A fitted model's guesses for real and hypothetical materials.

We ran ML-r²SCAN on τ-Ni20AlB14 and found that its bare conduction-electron plasma energy Ep is 2.49 eV.